ML-DFT-r2SCAN gives La6Hf2Ga12GeO33 (P321) a shear elastic modulus of 50 GPa.
ML-DFT-r2SCAN gives In1 Y3 (P6₃/mmc, #194) a bulk elastic modulus of 50 GPa.
ML-DFT-r2SCAN predicts that the Pd–Zn exchange defect in Ni1 Pd1 Zn2 (Pmma, #51) (charge: 0) has a ΔE for site exchange of a nearby atom pair of 0.8 eV.
ML-r²SCAN+rVV10 predicts that AuSn₄(001) [Ccce] on top of Sr₂TiO₄(001) [I4/mmm] (remark: this method failed a lab check) has an interfacial work of separation of 0.7 J m-2.
ML-r²SCAN+rVV10 predicts that amorphous 68.6ZnO·11In₂O₃·15.1SnO₂·5.2Ga₂O₃ (remark: a learned potential made the glass) has an elastic modulus of 104 GPa.
ML-DFT-HSE06 predicts that Au2 Ge1 La3 Mo1 O13 Ta1 (P4₂/nnm, #134) has a predicted band-gap energy of 2.2 eV.
ML-DFT (LDA) predicts that Ca1 Zn12 (I4/mmm, #139) has a predicted band-gap energy of 0.0 eV.
ML-DFT-r2SCAN predicts that a-Sn₃₄Te₇Se₅₉ (remark: a learned potential made the glass) has a zero-frequency dielectric constant of 22.
ML-DD-RSH-CAM with spin-orbit coupling gives C₁₄H₈AgN₅ (C2/c, #15) a predicted band-gap energy of 4.2 eV.
an ML model of a learned potential predicts that a-Si₀.₇₁Sc₀.₂₉O₁.₆₄₁N₀.₁₄₃ has a volumetric mass density of 2.6 g/cc.
ML-DFT-r2SCAN gives the TaRu/GaAs(100) contact a specific interface energy γi of 0.7 J m-2.
ML-DFT-r2SCAN gives Bi2 O4 Sr1 (Pnma, #62) a CBM effective mass of 0.8 m₀.
ML-DFT-r2SCAN predicts that Cu1 Ni8 Sc18 Y9 Zr3 (P-6, #174) has a shear elastic modulus of 28 GPa.
ML-r²SCAN+rVV10 with HSE06 band edges predicts that the Mo(110)/Sr₂TiO₄(001) interface has an electron injection barrier of -0.1 eV.
ML-r²SCAN+rVV10 with HSE06 band edges gives the SrF₂(110) [Fm-3m]/HfO₂(100) [P4₂/nmc] interface a VBM of SrF₂ relative to HfO₂ of -2.9 eV.
ML-r²SCAN+rVV10 gives monolayer SnO on HfSiS an unrelaxed interfacial cleavage energy of 0.3 J m-2.